Estimates for ideal, clean interfaces

VN (100) (Fm-3m)/UO3 (100) (Pm-3m) interface
functional: ML-predicted r2SCAN+rVV10
remark: this method failed a lab check: work of separation
work of separation: 0.9 J/m²

Imm2 Cu2GeTe3(010) on Fm-3m SnF3(111)
functional: ML-predicted r2SCAN+rVV10
remark: this method failed a lab check: work of separation
work of separation: 0.2 J/m²

P-3m1 Ba3MgNb2O9(01-11) on Fm-3m BaO(100)
functional: ML-predicted r2SCAN+rVV10
work of separation: 2.7 J/m²

Pt2Si3 (10-10) (P63/mmc)/TiAl3 (001) (I4/mmm) interface
functional: ML-predicted r2SCAN+rVV10
work of separation: 3.1 J/m²